Values estimated by a neural network for known or invented materials (not simulated directly)

Q: What does ML-r2SCAN meta-GGA give for AgMg₂O (space group Fm3̄m)?
A: The predicted band gap is 0.0 eV.